Machine-learning estimates, not calculations

When the Ga_Si substitutional defect directly beside substitutional Sc on the Si site in β-Si3N4 is calculated with estimated HSE06 (remark: shallow levels aren't counted), the -1/-2 ionization level above the VBM is 1.45 eV.